Estimates, from a fitted model

For each compound: ML-estimated highest phonon frequency [wavenumbers]; ML-estimated mean atomic volume [Å³ per atom]; ML-estimated T_m [K]; ML-estimated enthalpy of formation [eV per atom]; ML-estimated modulus of compression [gigapascals]
thallium zirconium bromide Tl<sub>2</sub>ZrBr<sub>6</sub>: 221, 32, 875, -1.4, 17.0
potassium copper nitride K<sub>4</sub>CuN<sub>2</sub>: 760, 24, 821, -0.16, 28.2
FeCrH<sub>2</sub>O<sub>5</sub>: 2345, 10.8, 870, -1.5, 49.1
Si<sub>0.05</sub>C<sub>5.95</sub>Br<sub>4</sub>O<sub>2</sub>: 1850, 19.6, 579, -0.14, 9.5
cesium tin fluoride Cs<sub>2</sub>SnF<sub>6</sub>: 564, 19.8, 921, -3.0, 18.5
lanthanum bismuth sulfide LaBiS<sub>3</sub>: 298, 25, 1422, -1.4, 60
PrAs<sub>4</sub>H<sub>3</sub>O<sub>9</sub>: 1676, 13.6, 743, -1.6, 33.2
Ti<sub>3</sub>AlGe<sub>0.06</sub>C<sub>1.94</sub>: 661, 12.8, 2401, -0.8, 162
rubidium carbide RbC: 1822, 29, 869, 0.00, 17.0
lithium cerium molybdenum carbide Li<sub>2</sub>Ce<sub>3</sub>Mo<sub>12</sub>C<sub>24</sub>: 1123, 11.2, 2175, -0.18, 200
NdNi₂SbO₆: 706, 11.7, 2083, -2.1, 165
YCdClO<sub>2</sub> (No. 139): 584, 16.8, 1704, -2.6, 84
terbium barium oxide Tb<sub>4</sub>Ba<sub>3</sub>O<sub>9</sub>: 638, 17.2, 2324, -3.5, 110
Rb<sub>3</sub>Al<sub>3</sub>In<sub>4</sub>Se<sub>6</sub>S<sub>6</sub>: 472, 29, 1094, -1.1, 22.0
holmium telluride Ho<sub>4</sub>Te<sub>7</sub>: 153, 29, 1716, -1.5, 59
Si<sub>0.948</sub>Al<sub>0.0576</sub>Fe<sub>0.0064</sub>O<sub>2</sub>H<sub>0.018</sub>: 1263, 13.1, 1469, -3.1, 71
YCo<sub>3</sub>(BO<sub>3</sub>)<sub>4</sub>: 1337, 9.3, 1556, -2.3, 185
Nd0.81Gd0.19AlO3: 773, 10.7, 2139, -3.7, 197
rubidium lithium beryllium chloride Rb<sub>2</sub>LiBe<sub>2</sub>Cl<sub>7</sub>: 639, 25, 672, -2.0, 16.9
K<sub>2</sub>N<sub>2</sub>Pd: 1064, 19.8, 898, -0.20, 36.8
CeCdGeAs<sub>3</sub>: 270, 25, 1207, -0.62, 66
Br<sub>3</sub>Cl<sub>3</sub>K<sub>3</sub>Sb: 259, 33, 638, -1.6, 13.3
sodium calcium oxide NaCa<sub>2</sub>O<sub>4</sub>: 770, 13.3, 1376, -2.3, 73
NaNbP<sub>2</sub>S<sub>6</sub> (No. 5): 591, 22, 890, -0.71, 21.2
neodymium tungsten oxide Nd<sub>2</sub>W<sub>2</sub>O<sub>7</sub>: 709, 12.9, 2052, -2.9, 165
strontium yttrium copper oxide SrY<sub>2</sub>CuO<sub>5</sub>: 689, 13.2, 2218, -3.1, 133
rubidium copper carbide RbCuC<sub>3</sub>: 1983, 21, 1014, 0.26, 28.4
indium gallium nitride In<sub>0.11</sub>Ga<sub>0.89</sub>N: 716, 11.9, 2026, -0.63, 185
GeB<sub>4</sub>O<sub>7</sub>: 1278, 8.5, 1085, -2.4, 137
K<sub>6</sub>Rb<sub>2</sub>Cu<sub>2</sub>Pd<sub>3</sub>Cl<sub>18</sub>: 357, 27, 671, -1.5, 19.6
strontium iron germanide SrFe<sub>2</sub>Ge<sub>2</sub>: 269, 18.6, 1382, -0.34, 72